Wherever a method is named below, the value is a machine-learned estimate of what it would give, not a calculation or measurement. Some random noise has been added.

Evaluating the pair binding strength (energy by which the neutral pair lies below its separate neutral constituents) for the first-neighbour pair formed by an interstitial Au atom and C substituting for O in α-quartz SiO2 with ML-predicted HSE06 gives 3.0 eV.
In this work, the binding energy (drop in energy from two distant neutral defects to one neutral pair) for a pair of adjacent defects in silicon comprising one Ti atom in place of a host Si atom and one Fe atom in place of a host Si atom at the ML-predicted HSE06 level is about 1.4 eV.
The ML-predicted r2SCAN number for the solute segregation energy (energy with the dopant at its preferred interface site less that with it in the semiconductor) of the C_Ge substitutional defect sitting between the AuZn (relaxed from COD 1510322) film and the Ge(001) surface (remark: an idealized interface) is 0.1 eV.
ML-predicted r2SCAN puts the dopant segregation energy (best interface site relative to the semiconductor interior, negative if the interface is preferred) for one Bi atom in place of a host Ge atom placed at the TiSi2-on-Ge(111) interface (remark: an idealized interface) at about -1.67 eV.
In the case of one Y atom in place of a host Si atom adjacent to Pd occupying one Si site in SiGe, the neutral-state binding energy from ML-predicted HSE06 is 1.4 eV.
The interfacial segregation energy obtained with ML-predicted r2SCAN for Sn on a host lattice site at the junction of CoSi2 (fluorite type) and Si(111) (remark: an idealized interface) is -0.6 eV.
Note on Li occupying one Si site paired with S substituting for Si at nearest-neighbour distance in Si: neutral binding energy (referenced to the two isolated neutral defects, positive if pairing is favoured) with ML-predicted HSE06 is 3.4 eV.
Estimated association energy (energy released on pairing, with all species neutral) for the nearest-neighbour pair of H occupying one O site and one B atom in an interstitial position in GeO2 (P42/mnm) (ML-predicted HSE06): about 0.78 eV.
Entry for one Ti atom in an interstitial position at the interface that SiGe(001) forms with VGe2 (CrSi2 type) (remark: an idealized interface): ML-predicted r2SCAN best-site segregation energy (interface minus semiconductor interior) = -2.92 eV.
The value we adopt for the ML-predicted r2SCAN bulk-to-interface transfer energy (dopant energy at the best interface site minus that in the semiconductor) of the Cl interstitial at the boundary between Ge(001) and a film of TaPd3 (remark: an idealized interface) is about -2.3 eV.
In the ML-predicted HSE06 description of an extra Mn atom between lattice sites and an extra Mn atom between lattice sites in adjacent positions in the β-Ga2O3 lattice, the binding energy (energy released when two neutral defects form a neutral pair) is 2.00 eV.
ML-predicted HSE06 binding energy (cost of moving the two defects far apart, all species neutral) for substitutional Zn on the Sn site paired with one Ti atom in an interstitial position at nearest-neighbour distance in rutile SnO2: 6.1 eV.
